chalcopyrite lithium aluminum telluride was studied in ML-r²SCAN+rVV10, quasi-harmonic to first order, where its average linear CTE at 300 K (r2SCAN) equals 9.9 10⁻⁶/K.
CuPRuO₃ (R3m, rhombohedral) was studied in ML-r²SCAN, quasi-harmonic to first order, where its average linear CTE at 300 K (r2SCAN) equals 4.5 10⁻⁶/K.
Within ML-r²SCAN+rVV10, quasi-harmonic to first order, CsK2Na9As4 (P4/mmm) is found to have an average linear CTE at 300 K (r2SCAN) of 36.9 10⁻⁶/K.
HfSr₆O₈ (Fm-3m, cubic) was studied in ML-r²SCAN, quasi-harmonic to first order, where its average linear CTE at 300 K (r2SCAN) equals 10.7 10⁻⁶/K.
LiAgO (I4/mmm) was studied in ML-r²SCAN, quasi-harmonic to first order, where its average linear CTE at 300 K (r2SCAN) equals 13.5 10⁻⁶/K.
Within ML-r²SCAN, quasi-harmonic to first order, SrBi2O6 (P-31m) is found to have an average linear CTE at 300 K (r2SCAN) of 6.9 10⁻⁶/K.
Within ML-r²SCAN, quasi-harmonic to first order, YCoSi2 (Cmcm) is found to have an average linear CTE at 300 K (r2SCAN) of 9.0 10⁻⁶/K.
In₂LaCa₃ (P-62m, hexagonal) was studied in ML-r²SCAN, quasi-harmonic to first order, where its average linear CTE at 300 K (r2SCAN) equals 15.9 10⁻⁶/K.
Sr₂₀Sb₁₀Te₂Se₃ (P1, triclinic) was studied in ML-r²SCAN, where its average linear thermal expansion coefficient at 300 K equals 15.3 10⁻⁶/K.
Within ML-r²SCAN, niobium gallium carbide (P6₃/mmc, hexagonal) is found to have an average linear thermal expansion coefficient at 300 K of 6.8 10⁻⁶/K.
Within ML-r²SCAN, Zr₃B₂ (P4/mbm, tetragonal) is found to have an average linear thermal expansion coefficient at 300 K of 6.5 10⁻⁶/K.
SnRuSbO6 (P42nm) was studied in ML-r²SCAN, quasi-harmonic to first order, where its average linear CTE at 300 K (r2SCAN) equals 3.9 10⁻⁶/K.
Within ML-r²SCAN, Ta₂H₄C₅N₂O₉ (P2₁, monoclinic) is found to have an average linear thermal expansion coefficient at 300 K of 11.5 10⁻⁶/K.
Ru₃Ge (Pmmn, orthorhombic) was studied in ML-r²SCAN, where its average linear thermal expansion coefficient at 300 K equals 9.3 10⁻⁶/K.
dimolybdenum carbide (Pbcn, orthorhombic) was studied in ML-r²SCAN, where its average linear thermal expansion coefficient at 300 K equals 5.3 10⁻⁶/K.
Within ML-r²SCAN, In₂Pd₃Ce (Pnma, orthorhombic) is found to have an average linear thermal expansion coefficient at 300 K of 14.0 10⁻⁶/K.
Al₃InP₄ (P-43m, cubic) was studied in ML-r²SCAN, where its average linear thermal expansion coefficient at 300 K equals 3.9 10⁻⁶/K.
magnesium germanide (Fm-3m, cubic) was studied in ML-r²SCAN, where its average linear thermal expansion coefficient at 300 K equals 14.8 10⁻⁶/K.
Within ML-r²SCAN, quasi-harmonic to first order, Mn2CoAu (P4/mmm) is found to have an average linear CTE at 300 K (r2SCAN) of 13.1 10⁻⁶/K.
Au₁₀AgCu₆Ga₂ (Pbam, orthorhombic) was studied in ML-r²SCAN, quasi-harmonic to first order, where its average linear CTE at 300 K (r2SCAN) equals 18.6 10⁻⁶/K.
Within ML-r²SCAN, quasi-harmonic to first order, SnMgCaKF₇ (Cc, monoclinic) is found to have an average linear CTE at 300 K (r2SCAN) of 21.1 10⁻⁶/K.
Sn₃Cd₂₃UGe₆ (R-3m, rhombohedral) was studied in ML-r²SCAN, quasi-harmonic to first order, where its average linear CTE at 300 K (r2SCAN) equals 20.1 10⁻⁶/K.
Within ML-r²SCAN, quasi-harmonic to first order, MgCu9Sb2 (P-4m2) is found to have an average linear CTE at 300 K (r2SCAN) of 20.9 10⁻⁶/K.
ThHf₃PuSi₃O₁₆ (Pmm2, orthorhombic) was studied in ML-r²SCAN, quasi-harmonic to first order, where its average linear CTE at 300 K (r2SCAN) equals 3.2 10⁻⁶/K.